| Formula | Symmetry | Theory | Abbe number |
|---|---|---|---|
| rhombohedral C₁₂H₂₄SeNaO₆ | R3̄ | ML-r2SCAN+rVV10 shifted to the HSE06 gap | 42.7 |